ML estimates for known or invented materials (not first-principles results):

formula & symmetry & method & elastic constant (C44) [GPa] \\
\hline
monoclinic Ca2La2N3 & C2/m & ML-r2SCAN & 44.6 \\
PtAu4Zn4 & I4/mmm & ML-r2SCAN & 44.1 \\